Estimates, from a fitted model

Columns: ML-estimated band gap E_g [electronvolts]; ML-estimated formation enthalpy [eV/atom]; ML-estimated modulus of compression [GPa]; ML-estimated Debye temperature [K]
Rb2Ce0.97La0.03Cl6 [P-3m1, no. 164] | 3.00, -2.3, 14.3, 158
Ag8SnTe6 | 0.51, -0.17, 41.6, 142
AgMo3O8 | 1.33, -1.8, 130, 390
Sn0.01Zr0.99S2 | 1.81, -1.8, 37.5, 275
Al0.05B0.95N | 5.81, -1.3, 222, 1342
Sr0.24In10Pb5.76S21 | 1.65, -0.68, 58, 233
Ho0.44Yb0.56PO4 | 4.47, -3.3, 143, 489
Cs6Mo2S9 | 2.55, -1.2, 14.8, 141
Ge0.9Sn0.1As2 | 1.09, -0.07, 34.4, 245
Ti3PbO8 | 2.73, -2.7, 190, 542
Al0.64As0.065In0.065Ga0.23N | 4.32, -1.2, 185, 726
Cs0.8Na0.2TbSiS4 | 3.56, -1.7, 27.1, 217
KCuSn0.95Ge0.05Se3 | 1.23, -0.68, 24.9, 180
CeBe3As3 [P6_3/mmc, no. 194] | 0.38, -0.68, 81, 377
Bi13Se17Br3 [P6_3, no. 173] | 0.69, -0.36, 34.4, 158
Rb2HAsO4 | 5.23, -1.8, 29.6, 233
In0.7Ga0.3P | 1.71, -0.40, 73, 335
NiS0.2Se0.8 | 0.07, -0.40, 102, 295
K2B3TlSe6 [C2/c] | 2.22, -0.59, 17.2, 156
EuAgPS4 | 2.34, -1.0, 37.6, 224
Cd0.95Fe0.05Ga2O4 | 3.25, -2.0, 184, 441
CsGeS4Sm | 3.21, -1.5, 24.4, 197
CsSm0.9Y0.1GeSe4 | 2.22, -1.3, 21.3, 164
Al19.2Bi6.8S38 | 2.15, -1.0, 32.8, 272
Si0.01ClPb0.99 | 1.76, -0.9, 27.2, 124
Ca2SmAgO4 | 3.33, -2.8, 104, 377
K2Pr0.04Ce0.96Ag3Te4 [Pnma, no. 62] | 1.11, -0.9, 29.1, 158
KOsO3 | 0.14, -1.5, 138, 414
Pb3V1.84P0.16O8 | 3.09, -1.9, 44.1, 237
GeSiS3 | 2.71, -0.60, 20.0, 245
NiMo0.95Zr0.05O4 | 1.95, -1.8, 129, 441
Zn0.7Hg0.3Se | 1.34, -0.65, 60, 218